Rough figures, taken from calculations and perturbed at random.

For the binding energy (positive if they attract) (La_Hf(-1) + W_Hf(+1) → La_Hf–W_Hf(0)) for the La–W complex (La_Hf–W_Hf) in m-hafnia, the approximate DFT-HSE06 value is 0.3 eV.
The short answer is that the approximate r²SCAN with HSE06 band edges hole barrier for TaSi2 on GaP(001) (remark: this method failed a lab check: a barrier's change between two contacts on one III–V crystal; this method failed a lab check: a barrier's change between two nitrides or other such compounds on Si or Ge) is about 0.86 eV.
For the Ga–Si complex (Ga_Si–Si_C) in 4H-silicon carbide (remark: Ga_Si–Si_C can rearrange into a lower defect), the approximate DFT-HSE06 binding energy (positive if they attract) (between neutral defects) is 0.7 eV.
For the metastable transition level above valence band (+2/+1) of the C–Cd complex (C_P–Cd_In) in ZB indium phosphide (remark: C_P–Cd_In(+2) can rearrange into a lower defect; the host may rearrange around C_P–Cd_In(+2); C_P–Cd_In can rearrange into a lower defect), approximate DFT-HSE06 yields about 0.48 eV.
